Cu3Au(111) on LaScO3(001) (orthorhombic perovskite structure) | ML-r²SCAN+rVV10 (remark: this method failed a lab check) | ideal work of separation: 1.13 J/m^2
amorphous germanium-silicon-antimony-selenium (20 at.% Ge, 42 at.% Si, 17 at.% Sb and 21 at.% Se) | ML-r²SCAN+rVV10 (remark: a learned potential made the glass) | mass density: 4.26 g/cm^3
Si/Si0.8125Ge0.1875 on Ge(110) | ML-HSE06 with spin–orbit coupling (remark: this method failed a lab check) | valence band offset ΔEv (positive if lower in the second layer): -0.10 eV
H4MnO6P2 [C2/c, monoclinic] | ML-HSE | high-frequency relative permittivity: 2.45
amorphous silver-antimony-tellurium (5 at.% Ag, 31 at.% Sb and 64 at.% Te) | ML-r²SCAN+rVV10 (remark: a learned potential made the glass) | modulus of elasticity: 22.2 GPa
β-ScLuO3/β-AlxIn1−xGaO3 (x = 0.75) interface, (010) orientation, at the in-plane lattice constant of β-In0.25Ga1.75O3 | an ML model of a dielectric-dependent hybrid with spin–orbit coupling (remark: this method failed a lab check) | valence band offset ΔEv (positive if lower in the second layer): 0.44 eV
Ge2NOSc2Ta2Y2 [I4/mmm, tetragonal] | ML-r²SCAN | bulk modulus: 131 GPa
film of crystalline CaV on HfO2 | ML-r²SCAN (remark: a learned potential made the glass) | unrelaxed Wad: 3.30 J/m^2
amorphous In18Ge12Se70 | ML-r²SCAN+rVV10 (remark: a learned potential made the glass) | energy of formation: -0.30 eV/atom
Ba2SrY4Sc2O12 [Pnma] | ML-HSE | high-frequency relative permittivity: 3.84
CsScP2Se6 [P212121], interstitial Se | ML-HSE (remark: further charges may be stable) | (+/0) charge transition level above the VBM: 0.54 eV
Co14Ge10V [P-3, trigonal], Ge–V antisite pair, charge: 0 | ML-r²SCAN | ΔE for site exchange of a nearby atom pair: 1.21 eV